Machine-learning estimates, not calculations

Task: estimate the estimated HSE06 result for one Li atom in an interstitial position with substitutional Be on the Hf site as its nearest neighbour in polar orthorhombic HfO2.
Answer: binding energy evaluated at mid-gap 1.61 eV

Task: estimate the estimated HSE06 result for the nearest-neighbour configuration of the Ag-on-Ga substitution and a single C interstitial in wurtzite GaN in P63mc.
Answer: neutral binding energy 3.51 eV

Task: estimate the surrogate HSE06 result for the F_C-Cr_i complex in 4H-SiC in P63mc.
Answer: pair binding energy at total charge 0 2.62 eV

Task: estimate the ML-HSE06 result for interstitial Be in the first coordination shell of Hf occupying one Si site in Si-I.
Answer: binding energy (positive if they attract) (between neutral defects) 0.45 eV

Task: estimate the ML-predicted HSE06 result for the first-neighbour pair formed by a single B atom replacing Ge and F at an interstitial site in diamond-cubic Ge in Fd-3m.
Answer: E_B (neutral) 0.96 eV

Task: estimate the estimated HSE06 result for Hf in place of one Ga atom paired with Mn in place of one Ga atom in monoclinic Ga2O3.
Answer: binding energy in the neutral charge state 1.97 eV

Task: estimate the surrogate HSE06 result for Ga on Zn's site next to Lu on Zn's site in InGaZnO4 in P2/m (an ordered alloy).
Answer: equilibrium binding energy at the conduction band's bottom -0.3 eV

Task: estimate the ML-HSE06 result for a complex of an Al atom occupying a Zr site and a V_O vacancy in Hf0.5Zr0.5O2 in hafnia's polar orthorhombic form, with Hf and Zr in alternate (001) planes.
Answer: binding energy associated with Al_Zr(-1) + v_O(-2) → Al_Zr–v_O(-3) -0.25 eV